Within ML-r2SCAN with hybrid band edges, amorphous Ge0.5Nb0.5O1.37N0.59 on GaN (remark: a learned potential made the glass; this method failed a lab check) is found to have a conduction-band offset ΔE$_c$ (insulator relative to the semiconductor) of 0.58 eV.

Within ML-r2SCAN with hybrid band edges, amorphous Ti2Y2O7 on InAlAs2 (remark: a learned potential made the glass; this method failed a lab check) is found to have a conduction-band offset ΔE$_c$ (insulator relative to the semiconductor) of 1.08 eV.

Within ML-r2SCAN with hybrid band edges, a-La$_{0.6}$Zr$_{0.4}$O$_{1.03}$N$_{0.44}$/4H-SiC (remark: a learned potential made the glass; this method failed a lab check) is found to have a conduction-band offset ΔE$_c$ (insulator relative to the semiconductor) of -0.06 eV.

amorphous Hf0.6B0.4O1.8 on 4H-SiC was studied in ML-r2SCAN with hybrid band edges (remark: a learned potential made the glass; this method failed a lab check), where its conduction-band offset ΔE$_c$ (insulator relative to the semiconductor) equals 1.41 eV.